Task: estimate the ML-r2SCAN shifted to the HSE06 gap result for F2 H1 Na1 (I4/mcm).
Answer: energy at which direct absorption first reaches 1 per micrometre 9.57 eV

Task: estimate the ML-r2SCAN shifted to the HSE06 gap result for Na6Li4Mn5Se5S5 (Pc).
Answer: energy at which direct absorption first reaches 1 per micrometre 3.39 eV

Q: What does ML-r2SCAN shifted to the HSE06 gap give for Mn4 Se1 Te3 (F222)?
A: The energy at which direct absorption first reaches 1 per micrometre is 2.27 eV.

Task: estimate the ML-r2SCAN+U shifted to the HSE06 gap result for Na4 Ni1 O6 V1 (C2).
Answer: energy at which direct absorption first reaches 1 per micrometre 2.38 eV

Task: estimate the ML-r2SCAN shifted to the HSE06 gap result for Cu2 Ge1 S3 Te1 Zn1 (P1).
Answer: energy at which direct absorption first reaches 1 per micrometre 1.48 eV

Task: estimate the ML-r2SCAN+U shifted to the HSE06 gap result for Cs2 Np1 O4 (I4/mmm).
Answer: energy at which direct absorption first reaches 1 per micrometre 4.36 eV

Q: What does ML-r2SCAN shifted to the HSE06 gap+SOC give for B2 Eu2 O6 Zn1 (C2/m)?
A: The energy at which direct absorption first reaches 1 per micrometre is 2.39 eV.

Task: estimate the ML-r2SCAN shifted to the HSE06 gap result for Al1 Hf2 K1 O8 Rb1 Y1 (P1).
Answer: energy at which direct absorption first reaches 1 per micrometre 6.03 eV

Q: What does ML-r2SCAN+rVV10 shifted to the HSE06 gap give for Au1 Bi2 Cs3 Rb2 (R-3m)?
A: The energy at which direct absorption first reaches 1 per micrometre is 1.62 eV.

Q: What does ML-r2SCAN+rVV10 shifted to the HSE06 gap give for KTl3Ce2S6 (Pm)?
A: The energy at which direct absorption first reaches 1 per micrometre is 1.74 eV.

Q: What does ML-r2SCAN shifted to the HSE06 gap give for Ag1 P1 Sr1 (Pnma)?
A: The energy at which direct absorption first reaches 1 per micrometre is 0.96 eV.

Task: estimate the ML-r2SCAN shifted to the HSE06 gap result for Ba1 Be3 Ga1 Nd1 O7 (P6_3mc).
Answer: energy at which direct absorption first reaches 1 per micrometre 6.26 eV

Task: estimate the ML-r2SCAN shifted to the HSE06 gap+SOC result for O6 Pu1 Rb1 Sr2 (P2_1/c).
Answer: energy at which direct absorption first reaches 1 per micrometre 3.19 eV

Task: estimate the ML-r2SCAN+rVV10 shifted to the HSE06 gap result for H18C20SN2O7F2 (I-4m2).
Answer: energy at which direct absorption first reaches 1 per micrometre 3.87 eV

Q: What does ML-r2SCAN+U shifted to the HSE06 gap give for Ba2 Co1 Nb1 O6 (I4/mmm)?
A: The energy at which direct absorption first reaches 1 per micrometre is 2.78 eV.

Task: estimate the ML-r2SCAN shifted to the HSE06 gap result for Cl18 K2 Sn1 Ta6 (R-3).
Answer: energy at which direct absorption first reaches 1 per micrometre 1.73 eV

Q: What does ML-r2SCAN+rVV10 shifted to the HSE06 gap give for Bi2 K1 Rb1 Sr2 (P2_1/c)?
A: The energy at which direct absorption first reaches 1 per micrometre is 1.34 eV.

Q: What does ML-r2SCAN+rVV10 shifted to the HSE06 gap give for H18 N8 Si2 (P2_1/c)?
A: The energy at which direct absorption first reaches 1 per micrometre is 6.00 eV.

Task: estimate the ML-r2SCAN+rVV10 shifted to the HSE06 gap result for Ca1 O1 S1 Sn1 (R3).
Answer: energy at which direct absorption first reaches 1 per micrometre 2.81 eV

Task: estimate the ML-r2SCAN+rVV10 shifted to the HSE06 gap result for UTl3Pb2S9 (Fm-3m).
Answer: energy at which direct absorption first reaches 1 per micrometre 1.28 eV

Q: What does ML-r2SCAN shifted to the HSE06 gap give for Gd2Dy2Se7 (P41212)?
A: The energy at which direct absorption first reaches 1 per micrometre is 1.64 eV.

Q: What does ML-r2SCAN+rVV10 shifted to the HSE06 gap give for Rb1 S4 Sn2 (Cm)?
A: The energy at which direct absorption first reaches 1 per micrometre is 2.86 eV.

Q: What does ML-r2SCAN shifted to the HSE06 gap+SOC give for B4 Bi2 Ni1 O10 (P2_1/c)?
A: The energy at which direct absorption first reaches 1 per micrometre is 4.07 eV.

Task: estimate the ML-r2SCAN+rVV10 shifted to the HSE06 gap result for K2 Pu1 Se4 Y1 (P2/m).
Answer: energy at which direct absorption first reaches 1 per micrometre 2.42 eV